At the ML-r2SCAN+rVV10 level, CuPd(110) on MgGa<sub>2</sub>O<sub>4</sub>(001) (spinel type) (remark: this method failed a lab check) shows a work of separation of 1.06 J/m².
At the ML-r2SCAN+rVV10 level, As<sub>2</sub>Se<sub>3</sub>(010) grown on ZnSe(100) (remark: this method failed a lab check) shows a work of separation of 0.36 J/m².
At the ML-r²SCAN level, the interface between crystalline Zr<sub>3</sub>TaC<sub>4</sub> and a-Al<sub>2</sub>O<sub>3</sub>, with 2 interfacial O atoms per nm² (remark: a learned potential made the glass; this method failed a lab check) shows an effective work function of 4.20 eV.
At the ML-r²SCAN level, Ba12IO8F3 in R-3 shows a resistivity at 300 K of 73 μΩ cm.
At the ML model of a dielectric-dependent hybrid+SOC level, the junction between YInO<sub>3</sub> and BaHf<sub>0.75</sub>Sn<sub>0.25</sub>O<sub>3</sub> (substrate: BaSn<sub>0.5</sub>Ge<sub>0.5</sub>O<sub>3</sub>(001)) (remark: this method failed a lab check) shows a hole barrier from the first layer into the second of 0.61 eV.
According to ML-r2SCAN+rVV10, CuNaTe<sub>2</sub> in P2<sub>1</sub>/c has a bulk modulus of 30.0 GPa.
According to ML-r²SCAN, amorphous Si82Ta11Y7 oxynitride with 25% N (remark: a learned potential made the glass) has a formation energy of -2.41 eV/atom.
At the ML-r2SCAN+rVV10 level, Al3Sc(111) on HfO2(100) (polar orthorhombic hafnia structure) (remark: this method failed a lab check) shows a work of separation of 1.43 J/m².